Estimates for ideal, clean interfaces

Formula  Functional  Separation work [J m⁻²]
Pbcn W2C(010) deposited on I4/mcm W5Si3(101)  ML-estimated r2SCAN+rVV10  5.49
Pnma ScAlO3(100) deposited on Fd-3m Gd2Ti2O7(110)  ML-estimated r2SCAN+rVV10  1.29